Within ML-r²SCAN, the (101) surface of Mg5Pb10W5S12O18 (P-4) is found to have an ionisation energy of 4.94 eV.